Task: estimate the ML-HSE06 hybrid DFT result for CoF2·2H2O [P-1].
Answer: predicted energy band gap 5.01 eV

Task: estimate the ML-r²SCAN+rVV10 result for LiSbTe2(100) surface [Fd-3m].
Answer: VBM depth below vacuum 4.75 eV

Task: estimate the ML-r²SCAN+rVV10 with HSE06 band edges result for monolayer MoTe2 on Bi(01-12) (remark: this method failed a lab check).
Answer: barrier height Φ_Bn 0.51 eV

Task: estimate the ML-HSE06 hybrid DFT result for Er2FeNb3Sc6Tc4 [P1] (remark: 4f levels left out).
Answer: predicted energy band gap 0.00 eV

Task: estimate the ML-HSE06 hybrid DFT result for a nitrogen substitutional on oxygen in strontium yttrate (SrY2O4) [Fd-3m] (remark: further charges may be stable).
Answer: transition level ε(+/0) measured from the VBM 1.41 eV

Task: estimate the ML-r²SCAN+rVV10 result for Pa2SrTe6 [P-31m].
Answer: average electron effective mass 14.0 m_0

Q: What does ML-HSEsol give for Ag2Au3Ga2S2Cl6 [P-1]?
A: The ε(0) is 6.6.

Task: estimate the ML-r2SCAN meta-GGA result for GePtTi [F-43m] (remark: without LO-TO splitting).
Answer: highest Γ-point phonon frequency 253 cm^-1

Task: estimate the ML model of a dielectric-dependent hybrid + SOC result for Ba0.5Ca0.5TiO3/SrSnO3 on BaSnO3(001) (remark: this method failed a lab check).
Answer: conduction band discontinuity ΔE_c (positive if higher in the second layer) -0.01 eV

Q: What does ML-r²SCAN+rVV10 give for KLuS4Si [P21]?
A: The m_h* is 1.34 m_0.

Task: estimate the ML-r²SCAN+rVV10 result for Cl6NaReTl [P-31c].
Answer: m_h* 3.3 m_0

Q: What does ML-r²SCAN with HSE06 band edges give for a chlorine substitutional on sulfur in Hg2S3Zn [Cmc21] (in the growth that favours it most) (remark: further charges may be stable)?
A: The formation energy for E_F in the middle of the band gap is -0.07 eV.

Q: What does ML-r²SCAN+rVV10 give for a neutral vacancy on the lithium sublattice in Li2SeSnTe2 [Cmc21] (Li-rich)?
A: The E_f is 2.73 eV.

Task: estimate the ML-DFT (PBEsol) result for B4Rh4Sc [P42/nmc].
Answer: intrinsic resistivity at 300 K 74 μΩ cm

Task: estimate the ML-r2SCAN meta-GGA result for the (110) surface of NaInS2 [C2/c] (from the bulk band edges).
Answer: VBM depth below vacuum 5.45 eV

Q: What does ML-r²SCAN+rVV10 give for Ca4F5N [P2/m]?
A: The average electron effective mass is 0.64 m_0.